| Compound | Symmetry | System | Method | Remark | Result |
|---|---|---|---|---|---|
| Al4SnO7 | Pmn21, No. 31 | interstitial H | an ML model of the study of a defect (r2SCAN, against HSE06's band edges) | further charges may be stable | defect formation enthalpy at mid-gap EF under the growth conditions most favourable to the defect 1.05 eV |
| BaZnP14 | Pnma | Co on Zn's site, in the growth that favours it most | ML-r2SCAN with HSE06 band edges | further charges may be stable | defect formation energy with EF halfway between the VBM and CBM 1.00 eV |